Estimated by a model fitted to DFT

{"formula": "anatase TiO2", "case": "interstitial Te [+2]", "xc": "ML-r2SCAN", "migration barrier [eV]": 1.19}